Estimates, from a fitted model

ML-estimated optical dielectric constant
ScN0.94O0.06: 8
NaSb2O5: 3.6
Cs3NiPb2Cl13: 3.3
CoYb2Se4: 9
V3SbO9: 4.7
BeCr4S9Zn2: 7.1
GeInS3: 6.7
Ce2CaCoO6: 5.0
Pb0.96Sn0.04Se: 24
RbNa3Te2: 4.0
Al0.9In0.1N: 4.3
Na2SiS3: 3.7
Br3Cl3FeRb3: 3.1
LiNdBr4: 3.6
Ba2Bi2Pt3O11: 6.1
BaNd2O4: 4.2
Cr0.6975Fe0.2325O (Fm-3m, No. 225): 5.9
Ag0.85Au0.15F: 3.4
Hf0.4Gd0.6O1.9: 4.3
SrCr2Te4: 11
CsZnF3: 2.2
RbErBr4: 3.0
TeIr2S4 (Fd-3m, No. 227): 13
Sm2MgS4: 5.4